Crystal & Symmetry & Case & Theory & Remark & (0/+) charge transition level above the VBM [eV] \\
\hline
YAgZnF6 & P42nm & Sc on Y's site & ML-DD-RSH-CAM & further charges may be stable & 2.7 \\
calcium metagermanate (CaGeO3) & Pnma & N substitutional on Ge & ML-r2SCAN with HSE06 band edges & further charges may be stable & 2.0 \\